Estimates, from a fitted model

For each compound: ML-estimated bulk modulus [GPa]; ML-estimated rigidity modulus [gigapascals]; ML-estimated formation enthalpy [eV atom⁻¹]; ML-estimated Debye temperature [kelvin]; ML-estimated highest phonon frequency [meV]
InVHfGd: 82 40.5 -0.29 231 27.0
Zr0.95Hf0.05: 93 37.2 -0.07 271 21.0
Lu4Si7Ni6O26: 157 79 -2.81 552 127
H20Si3C12O2N2Cl8: 8.4 4.19 -0.47 220 403
Ir2OV4: 268 101 -0.91 375 56.7
Ti2Tb2Se7: 70 33.2 -1.60 243 34.3
PrKH2S2O9: 44.8 21.2 -2.10 354 249
TeSeO5: 37.0 24.2 -0.94 281 112
Sb1.04Fe3O0.06: 103 45.6 -0.06 298 36.5
Sb0.16Ta1.84O0.86: 255 97 -1.31 313 62.5
RhSeO3F: 59 33.2 -1.11 311 99.0
Cu7BS5: 86 29.7 -0.29 288 91.2
Cr0.75B0.3Se [P4/nmm, no. 129]: 56 30.7 -0.55 276 76.7
N0.95Hg0.05: 6.5 3.10 0.52 126 316
Ti3Si0.6Ge0.4C2: 173 135 -0.90 740 84.5
Bi0.56Sb1.44Te3 [R-3m, no. 166]: 38.6 19.4 -0.13 165 19.5
OsSe1.97O0.03: 176 103 -0.43 350 39.4
Rb6CrSb4: 15.5 6.7 -0.46 124 30.8
Ir0.7Rh0.3: 324 201 0.00 437 26.9
Si2Sn3Sb3Br3O10: 32.0 21.0 -1.77 251 118
Zn0.555Ni0.185Mn0.18Ca0.08Al2O4: 213 101 -3.08 745 101
Fe2.925Sr0.081Mg0.069Al1.9Si2.85Mo0.15O12: 176 93 -2.73 702 125
Zn3Sb1.99Se0.01: 52 19.2 -0.12 208 23.8
Pt5HgSe: 178 45.6 -0.09 194 26.5